Surrogate-model predictions

Task: estimate the ML-predicted r2SCAN+rVV10 result for Pd$_3$S(110)/KBr(110) (remark: this method failed a lab check: work of separation).
Answer: work of interfacial separation 0.8 J/m²

Task: estimate the ML-predicted r2SCAN+rVV10 result for Ti$_6$O(0001)/Pt$_2$B(0001).
Answer: work of interfacial separation 5.9 J/m²

Task: estimate the ML-predicted r2SCAN+rVV10 result for Mo(111)/ZrTe(10-10).
Answer: work of interfacial separation 2.1 J/m²

Task: estimate the ML-predicted r2SCAN+rVV10 result for Ce(001) on ZrSi2(001) (C49 structure) (remark: this method has passed no lab check, and failed one on pairs that react).
Answer: work of separation (WoS) 2.7 J/m²

Task: estimate the ML-predicted r2SCAN+rVV10 result for Pm-3m LaSn3(100) on R-3m AgInO2(01-12) (remark: this method failed a lab check: work of separation).
Answer: work of interfacial separation 1.4 J/m²

Q: What does ML-predicted r2SCAN+rVV10 give for MgAg(111)/Ta$_2$Se(001)?
A: The work of interfacial separation is 0.8 J/m².

Q: What does ML-predicted r2SCAN+rVV10 give for Pm-3m TmIn3(110) on Cmcm ZrGe2(001)?
A: The work of interfacial separation is 1.7 J/m².

Q: What does ML-predicted r2SCAN+rVV10 give for ZrGe$_2$(010)/CoGe$_2$(201)?
A: The work of interfacial separation is 2.8 J/m².

Q: What does ML-predicted r2SCAN+rVV10 give for Mg$_3$Sb$_2$(0001)/AgBr(110)?
A: The work of interfacial separation is 1 J/m².

Task: estimate the ML-predicted r2SCAN+rVV10 result for MnGa(001)/MnIr(101).
Answer: work of interfacial separation 4.1 J/m²

Q: What does ML-predicted r2SCAN+rVV10 give for Re(10-10)/HgIn(01-12)?
A: The work of interfacial separation is 2.7 J/m².

Task: estimate the ML-predicted r2SCAN+rVV10 result for NdPt$_2$(100)/YScO$_3$(100) (remark: this method failed a lab check: work of separation).
Answer: work of interfacial separation 1.8 J/m²